Estimates for ideal, clean interfaces

## cubic YH₂(111)/spinel Ag₂MoO₄(111) stack
ML-r²SCAN+rVV10 results
remark: this method failed a lab check: work of separation
ideal work of separation: 1.72 J/m²

## In(101) on Ru-ended RuSi(111) (caesium chloride structure)
ML-r²SCAN+rVV10 results
remark: this method has passed no lab check, and failed one on pairs that react
ideal work of separation: 2.53 J/m²

## hexagonal YSi₂(11-20)/tetragonal Ga₂Te₅(100) stack
ML-r²SCAN+rVV10 results
remark: this method failed a lab check: work of separation
ideal work of separation: 0.51 J/m²

## cubic Laves phase ZrW₂(110)/cubic Fe(110) stack
ML-r²SCAN+rVV10 results
ideal work of separation: 4.5 J/m²